Er3Si5 on H-terminated diamond(111) was studied in ML-r2SCAN with HSE06 band edges (remark: this method failed a lab check; 4f levels left out), where its hole barrier equals 1.01 eV. Zr5Pb3 on a N-terminated diamond(110) substrate was studied in ML-r2SCAN with HSE06 band edges (remark: this method failed a lab check), where its hole barrier equals 2.75 eV. ZrOs2 on a GaN(0001) substrate was studied in ML-r2SCAN with HSE06 band edges (remark: this method failed a lab check), where its hole barrier equals 2.48 eV. Within ML-r2SCAN with HSE06 band edges, YH2 on a N-terminated diamond(001) substrate (remark: this method failed a lab check) is found to have a hole barrier of 1.90 eV. Sc5Si3 on Si(111), with segregated Mo was studied in ML-r2SCAN with HSE06 band edges (remark: this method failed a lab check), where its hole barrier equals 0.87 eV. Zr3Si2 on 4H-SiC(000-1) was studied in ML-r2SCAN with HSE06 band edges (remark: this method failed a lab check), where its hole barrier equals 1.86 eV. ZrGa on a GaAs(001) substrate was studied in ML-r2SCAN with HSE06 band edges (remark: this method failed a lab check), where its hole barrier equals 0.68 eV. Within ML-r2SCAN with HSE06 band edges, GdSi on a 6H-SiC(0001) substrate (remark: this method failed a lab check; 4f levels left out) is found to have a hole barrier of 2.06 eV. Within ML-r2SCAN with HSE06 band edges, Zr3Au on AlGaN2(000-1) (remark: this method failed a lab check) is found to have a hole barrier of 2.93 eV. RhGe on an AlGaN2(0001) substrate was studied in ML-r2SCAN with HSE06 band edges (remark: this method failed a lab check), where its hole barrier equals 2.38 eV. WP2 on a ZnO(000-1) substrate was studied in ML-r2SCAN with HSE06 band edges (remark: this method failed a lab check), where its hole barrier equals 2.34 eV. Within ML-r2SCAN with HSE06 band edges, TaPt2 on an AlGaN2(000-1) substrate (remark: this method failed a lab check) is found to have a hole barrier of 2.09 eV.